Estimated by a model fitted to DFT

## Fmmm Cs2P3(001)/Fm-3m Tl2PtCl6(100)
ML-estimated r2SCAN+rVV10 results
ideal work of separation (W$_{sep}$): 0.92 J/m²

## Fm-3m Au(100) on Pnma IrGe(011)
ML-estimated r2SCAN+rVV10 results
ideal work of separation (W$_{sep}$): 2.23 J/m²

## LaNi$_2$(100) [Fd$\bar{3}$m] on Pt$_3$Ge$_2$(101) [Pnma]
ML-estimated r2SCAN+rVV10 results
ideal work of separation (W$_{sep}$): 3.06 J/m²

## P4/mmm NbRu(101) on P6/mmm ZrB2(0001)
ML-estimated r2SCAN+rVV10 results
ideal work of separation (W$_{sep}$): 5.46 J/m²

## LaRu$_2$(111) [Fd$\bar{3}$m] on Mg$_2$V$_2$O$_7$(001) [P$\bar{1}$]
ML-estimated r2SCAN+rVV10 results
remark: this method failed a lab check: work of separation
ideal work of separation (W$_{sep}$): 1.64 J/m²

## PdGa(100) [P2$_1$3] on Lu$_2$Si$_2$O$_7$(010) [C2/m]
ML-estimated r2SCAN+rVV10 results
remark: this method failed a lab check: work of separation
ideal work of separation (W$_{sep}$): 1 J/m²

## Fm-3m NbN(100) on Cmce Ba2PdF6(100)
ML-estimated r2SCAN+rVV10 results
remark: this method failed a lab check: work of separation
ideal work of separation (W$_{sep}$): 1.51 J/m²

## Ir$_4$Si$_5$(100) [P2$_1$/m] on CoSi(111) [P2$_1$3]
ML-estimated r2SCAN+rVV10 results
ideal work of separation (W$_{sep}$): 3.51 J/m²

## Re(0001) [P6$_3$/mmc] on BaMg$_2$P$_2$(0001) [P$\bar{3}$m1]
ML-estimated r2SCAN+rVV10 results
remark: this method failed a lab check: work of separation
ideal work of separation (W$_{sep}$): 2.26 J/m²

## V(100) [Im$\bar{3}$m] on Nb$_4$N$_5$(100) [I4/m]
ML-estimated r2SCAN+rVV10 results
ideal work of separation (W$_{sep}$): 4.82 J/m²

## CaMg$_2$N$_2$(0001) [P$\bar{3}$m1] on Sb$_2$Te$_2$Se(0001) [R$\bar{3}$m]
ML-estimated r2SCAN+rVV10 results
ideal work of separation (W$_{sep}$): 0.43 J/m²

## LiTl(111) [Pm$\bar{3}$m] on NbGa$_3$(101) [I4/mmm]
ML-estimated r2SCAN+rVV10 results
ideal work of separation (W$_{sep}$): 1.83 J/m²